formula, space group, method, remark, estimated energy gap [eV]
Hf2 Ho2 O5 Se2, #139, ML-r²SCAN, 4f levels left out, 2.51
Na2 Ni1 O3, #12, ML-r2SCAN+U, -, 1.41
Cl5 Rb2 Se1 Ta1, #107, ML-r2SCAN+rVV10, -, 2.11
In12 Nb1 Re3, #221, ML-r²SCAN, -, 0.00
Bi8 Ga3 In3 K1, #8, ML-r2SCAN+rVV10, -, 0.00
Al1 Be3, #221, ML-PBEsol, -, 0.00
CrV2O6, P21/m, ML-r²SCAN, -, 0.71
Ba1 Cd2 K2 O4, #12, ML-r²SCAN, -, 1.66